Estimates for ideal, clean interfaces

Ni(111) on a rhombohedral trifluoride-structured AlF3(10−10) substrate by estimated r²SCAN+rVV10 (remark: this method failed a lab check: a work of adhesion's change between two substrates) => reversible work per unit area to separate the interface into two free surfaces 0.7 J/m^2